Within ML-r2SCAN+rVV10 with HSE06 band edges, InSe(0001) (P-6m2) grown on monoclinic HfSe₃(001) is found to have a CBO (film relative to the substrate) of 0.35 eV.
Within ML-DFT-r2SCAN, intermetallic PdZn₃ (space group Im-3) is found to have an interband imaginary permittivity ε″ at 1.5 eV of 22.0.
MgCoSn₂Mn₃P₆O₂₄ (space group P1) was studied in ML-r2SCAN+U shifted to the HSE06 gap, where its double refraction for 589 nm light equals 0.162.
Within ML-DFT-r2SCAN, HoEr2O4Cl (space group P4/mmm) is found to have a stiffness coefficient c13 of 53 GPa.
Within ML-r2SCAN+U and PBEsol+U, CoSn₂O₅ (cobalt tin oxide) (space group Cmcm) is found to have a lattice contribution to the static dielectric constant of 6.8.
Within ML-DFT-r2SCAN, Mo₂Ti₄C₃Sb₃ (space group C2/c) is found to have a reflectance dip wavelength of 439 nm.
NaSrSb (space group P-6m2) was studied in ML-r2SCAN shifted to the HSE06 gap, where its refractive index extrapolated to infinite wavelength equals 2.92.
intermetallic CaAg₆Sn₆ (space group Immm) was studied in ML-DFT-r2SCAN, where its interband imaginary permittivity ε″ at 3 eV equals 11.7.